Approximate values from a learned model for known or invented materials

formula  symmetry  theory  C_abs/V of a small sphere in water (700–1350 nm) [μm²/μm³]
trigonal TiY₂N₃  P3̄m1  ML-r2SCAN  22
orthorhombic CoHfGe₂  Amm2  ML-r2SCAN  5.1
hexagonal RhLa₅Te₄  P6₃/mmc  ML-r2SCAN  13
Ta12Nb2Hg2O17  R3c  ML-r2SCAN  4.4
tetragonal Zn₈Cu₄Ba  I4/mmm  ML-r2SCAN  3.2
orthorhombic Pt₃Ga₂In₃Mg₄  Cmcm  ML-r2SCAN  3.4
cubic CoScW₂  Fm3̄m  ML-r2SCAN  3.6
rhombohedral Mg₅Y₄Na  R3̄m  ML-r2SCAN  7.1